Surrogate-model predictions

With ML-r²SCAN+rVV10, we obtain for P42/mnm NiF2(110) on Fm-3m Na2S(110) a separation work of 1.13 J/m².
Calculations on a film of cubic cadmium sulfide (110) on zinc-blende zinc telluride (100) with ML-r²SCAN+rVV10 yield a separation work of 0.59 J/m².
With ML-r²SCAN+rVV10, we obtain for a film of α-Pa (110) on cubic sodium fluoride (100) (remark: this method failed a lab check: work of separation) a separation work of 0.85 J/m².
Calculations on a film of tetragonal zinc cyanamide (110) on hexagonal copper scandium oxide (11-22) with ML-r²SCAN+rVV10 yield a separation work of 1.32 J/m².
With ML-r²SCAN+rVV10, we obtain for a film of tetragonal HgCdTe₂ (001) [zincblende (100)] on trirutile magnesium tantalate (100) a separation work of 0.37 J/m².
Calculations on Fm-3m Co2MnGe(111) on Fm-3m CeO2(111) with ML-r²SCAN+rVV10 (remark: this method failed a lab check: work of separation) yield a separation work of 2.73 J/m².
Calculations on a film of monoclinic yttrium tantalate (001) on perovskite gadolinium orthogallate (100) with ML-r²SCAN+rVV10 yield a separation work of 1.97 J/m².
With ML-r²SCAN+rVV10, we obtain for a film of tetragonal CoPt (001) on orthorhombic SRO (100) a separation work of 2.56 J/m².
Calculations on P6/mmm YSi2(10-10) on I41md NbP(103) with ML-r²SCAN+rVV10 yield a separation work of 1.84 J/m².
Calculations on a film of tetragonal pentaniobium trisilicide (101) on fcc gold (111) with ML-r²SCAN+rVV10 yield a separation work of 3.09 J/m².
With ML-r²SCAN+rVV10, we obtain for a film of cubic Laves phase PrPt₂ (111) on hexagonal SrAg₅ (0001) a separation work of 2.63 J/m².
Calculations on a film of tetragonal tantalum dioxide (100) on silica (101) [P4₁2₁2] with ML-r²SCAN+rVV10 (remark: this method failed a lab check: work of separation) yield a separation work of 2.76 J/m².
Calculations on a film of hexagonal AuSn (10-11) on rhombohedral Bi₄Se₃ (0001) with ML-r²SCAN+rVV10 yield a separation work of 0.75 J/m².
Calculations on a film of fcc cobalt (111) on monoclinic HZO (102) [ferroelectric hafnia (210)] with ML-r²SCAN+rVV10 (remark: this method failed a lab check: work of separation) yield a separation work of 1.35 J/m².
With ML-r²SCAN+rVV10, we obtain for a film of hexagonal Ta₂AlC (0001) on tetragonal dizirconium silicide (101) a separation work of 4.15 J/m².
Calculations on Pb(001) on B-ended MoB2(0001) (rhombohedral MoB2 structure) with ML-r²SCAN+rVV10 (remark: this method has passed no lab check, and failed one on pairs that react) yield an ideal work of separation (W_sep) of 1.43 J/m².